Hf2Sn intermetallic [No. 194], (0001) slab by ML-r2SCAN meta-GGA → γ_surf 1.6 J/m2
monolayer ZrSe2 supported on Ir(111) by ML-r2SCAN+rVV10 with HSE06 band edges (remark: this method failed a lab check) → electron injection barrier 0.5 eV
ReO3/6H-SiC(000-1) Schottky junction by ML-r2SCAN with HSE06 band edges (remark: this method failed a lab check) → electron injection barrier 1.9 eV
barium magnesium gallium arsenide Ba2MgGa2As4 [No. 12] by ML-r2SCAN meta-GGA → electron effective mass 0.3 m₀
melt-quenched amorphous Ga–Ge–Se (49 at.% Ga, 7 at.% Ge and 44 at.% Se) by an ML model of a learned potential → mass density ρ_m 4.6 g cm⁻³
Zn(H2SO4)2(HSO4)2 [No. 2] by ML-r2SCAN+rVV10 → valence-band hole effective mass 10 m₀
Sr2Au3In intermetallic [No. 69], indium vacancy hopping, path: the easiest by ML-r2SCAN on a learned potential's paths → diffusion barrier 1.1 eV
FrNaLaNbO5 [P4/nmm] by ML-r2SCAN meta-GGA → electron effective mass 0.9 m₀
AgGaO(SeO4) [No. 15] by ML-r2SCAN meta-GGA → electron effective mass 0.4 m₀
EuSi2 on N-terminated diamond(001) by ML-r2SCAN meta-GGA → interfacial energy 2.0 J/m2
Ca5Si3C [No. 193] by ML-r2SCAN meta-GGA → predicted band gap 0.0 eV
tetragonal BaSrTi2O6(110) [perovskite (100)] with a rhombohedral NaErS2(10-14) overlayer by ML-r2SCAN+rVV10 with HSE06 band edges (remark: 4f levels left out) → E_v(NaErS2) - E_v(BaSrTi2O6) 1.8 eV
Sc5Sn3/InAlP2(001) Schottky junction by ML-r2SCAN with HSE06 band edges (remark: this method failed a lab check) → electron injection barrier 0.9 eV
In0.8125Ga0.1875As0.3125P0.6875/GaAs on GaAs(001) by ML-HSE06+SOC (remark: this method failed a lab check) → E_c(GaAs) - E_c(In0.8125Ga0.1875As0.3125P0.6875) 0.2 eV
cesium magnesium rhodium fluoride CsMgRhF6 [No. 74] by ML-r2SCAN meta-GGA → valence-band hole effective mass 6 m₀
I4/mmm Li2CN2(100) on Fd-3m HfMo2(111) by ML-r2SCAN+rVV10 (remark: this method failed a lab check) → work of separation W_sep 1.9 J/m2
R-3m Ti5Al2C3(0001) on Fm-3m LiCl(100) by ML-r2SCAN+rVV10 with HSE06 band edges (remark: this method failed a lab check) → electron injection barrier 2.2 eV
yttrium indium tin bromide YInSnBr6 [No. 149] by ML-r2SCAN+rVV10 → formation enthalpy -1.4 eV atom⁻¹
Cd3AsTe3 [No. 11] by ML-r2SCAN+rVV10 → formation enthalpy -0.3 eV atom⁻¹
Ccce AuSn4(010) on Fm-3m Cs2PtCl6(110), fit 2 by ML-r2SCAN+rVV10 (remark: this method failed a lab check) → work of separation W_sep 0.4 J/m2
SrZnF4 [C2/c] by ML-r2SCAN meta-GGA → valence-band hole effective mass 6 m₀
Sn [No. 141], dilute Ta solute by ML-r2SCAN meta-GGA → solution energy relative to the elemental solute 2.2 eV
LuPt2Ti4 [I4/mmm], (110) surface by ML-r2SCAN meta-GGA → γ_surf 1.8 J/m2
CoGa/AlP(001) Schottky junction by ML-r2SCAN with HSE06 band edges (remark: this method failed a lab check) → electron injection barrier 0.7 eV